Estimated by a model fitted to DFT

When the B_C-S_C pair in β-SiC is calculated with ML-HSE06, the energy gain upon B_C(-1) + S_C(+2) → B_C–S_C(+1) is 0.95 eV. When Y on Hf's site next to interstitial N in monoclinic HfO2 is calculated with ML-HSE06, the complex binding energy, Y_Hf(0) + N_i(+3) → Y_Hf–N_i(+3) is 0.71 eV.